Rough figures, taken from calculations and perturbed at random

Q: What does approximate HSE06 hybrid DFT give for Mg migration by the interstitial mechanism in SiO2 in P3221 (α-quartz, charge +2)?
A: The migration barrier (along [0 0 1]) is 0.58 eV.

Q: What does approximate HSE06 hybrid DFT give for Zr migration by the interstitial mechanism in GeO2 in P42/mnm (rutile, charge +4) (remark: In r2SCAN a form with the displaced host atom further from the guest, or the host further rearranged, lies up to 0.6 eV below the lowest compact form)?
A: The migration barrier (in all three dimensions) is 2.57 eV.

Q: What does approximate r2SCAN meta-GGA give for diffusion of O-site C via O vacancies in bixbyite In2O3 (neutral charge state) (remark: r2SCAN's barrier changed by -0.36 eV from the smaller supercell to the larger, so it may not be converged in the cell's size)?
A: The migration barrier (at least along [1 1 1]) is 1.67 eV.

Q: What does approximate r2SCAN meta-GGA give for migration of the N interstitial in fluorite-type NiSi2 (remark: The final single points moved r2SCAN's barrier by +0.14 eV, so it depends on the k-points, or on which electronic state a run finds)?
A: The migration barrier (in all three dimensions) is 0.16 eV.